crystal; symmetry; theory; result
V3Fe2Zn2; R-3m; ML-DFT-r2SCAN; total DOS at the Fermi energy 0.523 per eV per atom
MnMo₂O₆Sr; P4₂mc; ML-r2SCAN+U; universal anisotropy index (5G_V/G_R + K_V/K_R − 6) 0.40
AgCd2CeSe4; I-42m; ML-DFT-r2SCAN; atomisation energy per atom 3.40 eV/atom
IrMoTa₂; Fm3̄m; ML-DFT-r2SCAN; transport spin polarization 16 %
Ag₃GaSr; P6₃/mmc; ML-DFT-r2SCAN; product of electrical resistivity ρ and carrier mean free path λ 19.7 ×10⁻¹⁶ Ω m²
GaSn₅Sr; P3m1; ML-DFT-r2SCAN; mean atomic volume 31.2 Å³/atom
Ga₅Ru₂Sr₂Y₅Zn₄; P2₁/m; ML-DFT-r2SCAN; elastic tensor component C12 43 GPa
CaCu₂Ga; Pmma; ML-DFT-r2SCAN; unscreened free-carrier plasma energy ħω_p 5.66 eV
N₂Nb₃Sn₆TaTm₄; P6₃/mmc; ML-DFT-r2SCAN; total DOS at the Fermi energy 0.411 per eV per atom
AgBIrSr₂; P4/mmm; ML-DFT-r2SCAN; Poisson's ratio 0.290
Mg₄PtZr₃; Pmm2; ML-DFT-r2SCAN; Fermi-level density of states g(E_F) in the presence of SOC 0.591 per eV per atom
InGaGe2Te6; Cmc21; ML-r2SCAN+rVV10; spectral reflectance R(λ) at 633 nm 40.1 %